Learned estimates of DFT results for materials that may not exist:

Crystal & Space group & Case & Functional & Remark & Result \\
\hline
RbNb2PS10 & Pc & Rb vacancy & ML-HSE06 & further charges may be stable & transition level above valence band (+1/0) 0.1 eV \\
CaB$_2$O$_4$ (001)/Ru$_5$Si$_3$ (110) & - & - & ML-r²SCAN+rVV10 & this method failed a lab check & work of separation 0.9 J/m² \\
Au$_2$(Se$_2$O$_5$)(SeO$_3$)$_2$ & #15 & C$_{\mathrm{O}}$ defect & ML-r²SCAN with HSE06 band edges & further charges may be stable & transition level above valence band (0/-1) 2.4 eV \\
Cs$_2$MgSnS$_4$ & #69 & - & ML-r²SCAN+rVV10 & - & mean electron effective mass 0.6 electron masses \\
Hf$_3$Pt/amorphous HfSiO$_4$ interface & - & - & ML-r2SCAN & a learned potential made the glass & unrelaxed work of separation 2.9 J/m² \\
Pm$_2$MgTlCuSe$_5$ & #227 & - & ML-r²SCAN+rVV10 & - & mean electron effective mass 0.5 electron masses \\
BiBeSiS$_4$ & #126 & - & ML-r2SCAN & - & static dielectric constant 13 \\
BaSnO$_2$ & #57 & interstitial oxygen (O$_{\mathrm{i}}$) diffusion, ion charge: -2, path: the easiest & ML-r²SCAN on a learned potential's paths & - & migration barrier 0.7 eV \\
Ni13Ga2 & P-1 & - & ML-r2SCAN & - & plasma frequency 4.5 eV \\
CY4Ti3O14 & R-3m & - & ML-r2SCAN & - & estimated band gap 2.9 eV \\
Cu3Zr & P6322 & (10-11) surface & ML-r2SCAN & - & work function 4.1 eV \\
Ac2SbO2 & I4/mmm & - & ML-r2SCAN & - & formation energy -2.9 eV per atom \\
amorphous N37Si38H25 at 2.855 g/cm³ & - & - & ML-r2SCAN & a learned potential made the glass & static dielectric constant 9 \\
Bi$_4$Al$_7$CrO$_{18}$ & #1 & V$_{\mathrm{O}}^{0}$ defect, O-rich & ML-r²SCAN+U & - & formation energy 4.8 eV \\
hcp wolfram & - & dilute Al impurity & ML-r2SCAN & - & heat of solution from its element 0.1 eV \\
LaTi$_6$Co$_9$Si$_{12}$ & #12 & (100) surface & ML-r2SCAN & - & work function 4.1 eV \\
Gd$_6$SO$_{12}$ & #148 & - & ML-r2SCAN & - & static dielectric constant 18 \\
RbLuMnS$_3$ & #63 & - & ML-r²SCAN and r²SCAN+rVV10 & - & electronic permittivity 4.7 \\
amorphous Ag79Ga12Zn9 oxide & - & - & ML-r²SCAN+rVV10 & a learned potential made the glass & density 7.2 g/cm³ \\
amorphous germanium-silicon-selenium (46 at.% Ge, 14 at.% Si and 40 at.% Se) & - & - & ML-r²SCAN+rVV10 & a learned potential made the glass & Young's modulus 42 GPa \\
MnIr$_2$Th$_6$ & #162 & V$_{\mathrm{Th}}^{0}$ defect, Th-rich & ML-r2SCAN & - & formation energy 2.4 eV \\
Ga24Si5ZrO48 & P2/m & (101) surface & ML-r2SCAN & - & ionization potential 8.0 eV \\
YFe2Si2 & I4/mmm & - & ML-r2SCAN & - & resistivity at 300 K 17 μΩ cm \\
hexagonal Co (0001)/SnWO$_4$ (010) & - & - & ML-r²SCAN+rVV10 & this method failed a lab check & work of separation 1.1 J/m² \\
amorphous Hf-Al-Si-O (cation ratio Hf:Al:Si = 55:30:15) & - & - & ML-r²SCAN+rVV10 & a learned potential made the glass & formation energy -3.5 eV/atom \\
Na$_3$PdH$_5$ & #127 & temperature: 300 & ML-r2SCAN & - & mean lattice thermal conductivity with one isotope of each element at 300 K by the Boltzmann equation in r2SCAN 1.7 W/(m K) \\
1L-SnO contacted by Os (10$\bar{1}$0) & - & - & ML-r²SCAN+rVV10 & - & unrelaxed work of separation 2.4 J/m² \\
PbClF (001)/Sr$_2$In$_2$O$_5$ (100) & - & - & ML-r²SCAN+rVV10 & this method failed a lab check & work of separation 1.0 J/m² \\
PdSc2S4 & Fd-3m & - & ML-r2SCAN & - & plasma frequency 2.0 eV \\
La$_2$YWO$_3$N$_3$ & #4 & (100) surface & ML-r2SCAN & - & ionization potential 4.7 eV \\
Zr3Ti2GaBC & P2/c & (010) surface & ML-RPBE & - & adsorption energy of CO by RPBE -2.6 eV \\
amorphous Al$_{0.6}$Ta$_{0.4}$O$_{1.38}$N$_{0.35}$/4H-SiC heterojunction & - & - & ML-r²SCAN with hybrid band edges & a learned potential made the glass; this method failed a lab check & electron barrier 0.2 eV \\